compound	symmetry	case	functional	remark	result
LaNiPdZn	R3m	(11-20) surface	ML-RPBE	-	H adsorption energy (RPBE) -0.48 eV
Hf$_{9}$Nb$_{2}$PC$_{7}$	P6$_{3}$/mmc	-	ML-PBEsol + SOC	-	intrinsic resistivity at 300 K 48 μΩ cm
CuAuSe$_{2}$S$_{2}$	P2$_{1}$/m	-	ML-r2SCAN, without spin-orbit coupling, over all directions	-	m$_{e}$* 0.45 m0
NaInSF$_{6}$	P$\bar{3}$1c	-	ML-r2SCAN meta-GGA	-	estimated VBM–CBM gap 3.68 eV
interface of GaAs$_{0.9375}$P$_{0.0625}$ with In$_{0.5}$Al$_{0.1875}$Ga$_{0.3125}$P grown on GaAs$_{0.125}$P$_{0.875}$(001)	-	-	ML-HSE06 + SOC	this method failed a lab check	conduction band offset (In$_{0.5}$Al$_{0.1875}$Ga$_{0.3125}$P relative to GaAs$_{0.9375}$P$_{0.0625}$) -0.12 eV
Ac$_{2}$MgFeO$_{6}$	C2/m	(100) facet	ML-r2SCAN+U	-	VBM depth below vacuum 4.72 eV
SiV$_{2}$MoO$_{10}$	P2$_{1}$	-	ML-r2SCAN+U	-	shear modulus G 30.8 GPa
In5Rh4Zn	P4/mmm	-	ML-r2SCAN meta-GGA	-	estimated VBM–CBM gap 0.00 eV
NiGeO$_{3}$	P2$_{1}$/c	(010) facet	ML-r2SCAN+D4	-	VBM depth below vacuum 6.57 eV
Ca$_{2}$GeSiN$_{4}$	I$\bar{4}$	Si-site Al	ML-r2SCAN with HSE06 band edges	further charges may be stable	(0/-1) CTL above the VBM 0.75 eV
glassy silicon aluminum oxynitride (Si$_{0.74}$Al$_{0.26}$O$_{0.955}$N$_{0.61}$)	-	-	ML-r2SCAN meta-GGA	a learned potential made the glass	ΔE$_{f}$ -2.14 eV per atom
Nb$_{2}$VO$_{5}$	P2$_{1}$	-	ML-r2SCAN+U	-	ΔE$_{f}$ -2.68 eV per atom
Ti$_{5}$C$_{4}$N	Immm	pair of C_N and N_C antisite defects, charge: 0	ML-r2SCAN meta-GGA	-	formation energy of a close antisite pair -0.05 eV
amorphous Sb84Y16 oxynitride with 69% N	-	-	ML-r2SCAN+rVV10	a learned potential made the glass	density ρ 5.69 g/cm^3
Ta$_{3}$Ir–amorphous Al$_{2}$O$_{3}$ interface	-	-	ML-r2SCAN meta-GGA	a learned potential made the glass; this method failed a lab check	effective work function (EWF) 3.94 eV
Ge(100)/RhGe interface	-	-	ML-r2SCAN with HSE06 band edges	this method failed a lab check	E$_{c}$ − E$_{F}$ at the interface 0.67 eV
Cr(110)/CeO$_{2}$(110) stack	-	-	ML-r2SCAN+rVV10 with HSE06 band edges	-	E$_{c}$ − E$_{F}$ at the interface 0.51 eV
In0.3125Ga0.6875As0.75Sb0.25/InP on GaSb(110)	-	-	ML-HSE06 + SOC	this method failed a lab check	valence band offset (In$_{0.3125}$Ga$_{0.6875}$As$_{0.75}$Sb$_{0.25}$ relative to InP) 0.60 eV
BaLa$_{2}$MgN	P4/mmm	-	ML-r2SCAN+rVV10	-	unscreened plasma frequency 3.01 eV
AsPSe$_{4}$	C2/c	-	ML-r2SCAN meta-GGA	-	electronic part of the relative permittivity (ε$_{el}$) 7.59
interface of β-Ga$_{2}$O$_{3}$ with β-Al$_{1.25}$In$_{0.5}$Ga$_{0.25}$O$_{3}$ grown on β-In$_{0.25}$Ga$_{1.75}$O$_{3}$($\bar{2}$01)	-	-	an ML model of a dielectric-dependent hybrid + SOC	this method failed a lab check	valence band offset (β-Ga$_{2}$O$_{3}$ relative to β-Al$_{1.25}$In$_{0.5}$Ga$_{0.25}$O$_{3}$) 0.00 eV
Mg$_{2}$TaN$_{3}$	C2/m	N-site O, in the growth environment that most promotes this defect	ML-r2SCAN with HSE06 band edges	further charges may be stable	energy of defect formation with the Fermi level at the gap centre -0.51 eV
Ca$_{5}$PdPt$_{4}$	P4/mmm	-	ML-r2SCAN meta-GGA	-	unscreened plasma frequency 3.92 eV
SeGe2F6	C2/m	-	ML-r2SCAN+rVV10	-	ΔE$_{f}$ -2.20 eV per atom
Ga5ScN6	C2/m	-	ML-r2SCAN meta-GGA	-	estimated VBM–CBM gap 1.84 eV
interface of Hg$_{0.6875}$Cd$_{0.3125}$S$_{0.8125}$Se$_{0.1875}$ with In$_{0.3125}$Al$_{0.6875}$Sb grown on ZnSe$_{0.9375}$Te$_{0.0625}$(110)	-	-	ML-HSE06 + SOC	this method failed a lab check	valence band offset (Hg$_{0.6875}$Cd$_{0.3125}$S$_{0.8125}$Se$_{0.1875}$ relative to In$_{0.3125}$Al$_{0.6875}$Sb) -1.38 eV
hexagonal BN(0001)/KDyS$_{2}$(10$\bar{1}$4) interface	-	-	ML-r2SCAN+rVV10 with HSE06 band edges	4f levels left out	valence band offset (BN relative to KDyS$_{2}$) -1.40 eV
Ti3C	P-62m	(11-20) surface	ML-r2SCAN+rVV10	-	surface energy σ 2.43 J/m2
Ta$_{3}$Fe$_{8}$Si	P3m1	-	ML-r2SCAN meta-GGA	-	bulk modulus K 187 GPa
Cs$_{2}$Sn$_{2}$(NH$_{3}$)	P2$_{1}$/c	-	ML-r2SCAN+rVV10	-	m$_{e}$* 0.41 m0
TlCuSiS$_{3}$	P$\bar{1}$	-	ML-r2SCAN+rVV10	-	bulk modulus K 26.8 GPa
SrSc2S4	Pnma	Zr on Sc's site	ML-DD-RSH-CAM	further charges may be stable	(+1/0) CTL above the VBM 2.44 eV